crystal & symmetry & theory & bulk modulus K [GPa] \\
\hline
CaMg3Sn4Hg4O16 & P-1, triclinic & ML-DFT (r2SCAN) & 138 \\